compound	symmetry	theory	remark	result
AlNi$_4$B$_4$	P4$_2$/n	ML-DFT-r2SCAN	-	bulk modulus K 226 GPa
film of GeSb$_2$Te$_4$ (0001) on KAuO$_2$ (001)	-	ML-r2SCAN+rVV10	this method failed a lab check	work of interfacial separation 0.3 J/m²